hexagonal Sc3HfC4 [P63/mmc] / ML-r2SCAN, from the Fermi surface / mean plasma frequency 3.55 eV